Learned estimates of DFT results for known or invented materials (not simulated directly):

amorphous Si66Al31Ti3 oxide; ML-r2SCAN (remark: a learned potential made the glass); formation energy per atom -2.96 eV per atom
amorphous S56Ta44 oxynitride with 21% N; ML-r2SCAN (remark: a learned potential made the glass); formation energy per atom -2.13 eV per atom